Estimates only: a machine-learned model predicted what each named method would give, and no value below is a calculation or measurement. Some random noise has been added.

In ML-estimated HSE06, the binding energy (cost of moving the two defects far apart, all species neutral) associated with F occupying one N site adjacent to interstitial Zn in BN (F-43m) is about 2.1 eV.
As for the H interstitial at the amorphous Ho2Si2O7/Si(001) interface (remark: an idealized interface; a learned potential made the glass), the best-site segregation energy with ML-estimated r2SCAN comes out at -2.35 eV.
In ML-estimated HSE06, the pair dissociation energy (energy needed to split the neutral pair into isolated neutral defects) associated with a complex of the Ru_i defect and an extra Li atom between lattice sites at nearest-neighbour separation in GeO2 (P3121) is about 0.97 eV.
The ML-estimated r2SCAN value of the relaxed separation energy per unit area for the Pb(111)/B-ended aluminium diboride-type VB2(0001) stack with Cl impurities at 5.8e14 cm⁻² between the layers (remark: not checked against measurements) is 0.0 J/m2.
According to ML-estimated HSE06, the incremental interstitial binding energy for the complex formed when an extra Ti atom between lattice sites joins the vacancy-dopant cluster In4V in germanium (remark: all defects neutral) equals about 1.6 eV.
The short answer is that the ML-estimated HSE06 pair binding energy (neutral charge states, negative if unbound) for a vacancy on the S sublattice adjacent to Sb at a site normally held by W in bulk 2H-WS2 is 1.3 eV.
Density functional theory with ML-estimated r2SCAN+rVV10 puts the work of separation for an overlayer of Cr(110) on TaN-ended TaN(11-21) (ε-TaN structure) with P at a coverage of 1/3 ML at the buried interface (remark: this method has passed no lab check, and failed one on pairs that react) at 2.0 J/m2.
For an extra Ag atom between lattice sites bound to a dopant-vacancy complex of composition B4V in silicon, the ML-estimated HSE06 capture energy (drop in energy on adding one neutral interstitial to the neutral cluster) is about 4.05 eV.
In ML-estimated r2SCAN, the segregation energy (best interface site versus semiconductor bulk, negative values favour pile-up) associated with substitutional Si at the interface of ZrGe on Ge(110) (remark: an idealized interface) is -0.2 eV.
Evaluating the interface segregation energy (lowest-energy interface site minus semiconductor bulk site) for substitutional C on the Si site placed at the TaNi3-on-Si(001) interface (remark: an idealized interface) with ML-estimated r2SCAN gives -0.25 eV.
The defect-pair binding energy that ML-estimated HSE06 assigns to a defect pair in SiGe (F-43m) with the Zn_i defect next to an interstitial H atom (remark: all defects neutral) is 1.4 eV.
In this work, the energy of segregation (dopant at the optimal interface site minus dopant in the semiconductor) for C occupying one Si site at the interface of Na on Si(110) (remark: an idealized interface) at the ML-estimated r2SCAN level is about -0.2 eV.
For a system consisting of SiGe, ordered as zinc blende (the real alloy is random) with substitutional Co on the Ge site sitting right next to a vacant Ge site (remark: all defects neutral), the ML-estimated HSE06 defect-pair binding energy is 0.54 eV.
The entry for the Cr interstitial at the boundary between Ge(001) and a film of ErSi (remark: an idealized interface) records the ML-estimated r2SCAN interface segregation energy (lowest-energy interface site minus semiconductor bulk site) as -2.3 eV.
The separation energy per unit area (after relaxation, impurity kept on the side that minimizes the energy) for Cu(001) bonded to TiSi-ended Ti5Si3(0001) (Mn5Si3 structure) with S at 5.2 atoms per nm² in between (remark: this method has passed no lab check, and failed one on pairs that react), according to ML-estimated r2SCAN+rVV10, is 1.5 J/m2.
Within the ML-estimated r2SCAN approximation, the relaxed adhesion energy (work per area to split the interface, minimized over which surface keeps the impurity) for the Os(0001)/RuSi(110) (caesium chloride structure) boundary decorated with B at a coverage of 0.38 ML (remark: not checked against measurements) takes the value about 3.7 J/m².
